Machine-learning estimates, not calculations

With surrogate r²SCAN+rVV10, we obtain for hexagonal NbN(10-10) on top of hexagonal MgMoN2(0001) (remark: this method failed a lab check: work of separation) a work of separation W_sep of 2.3 J/m².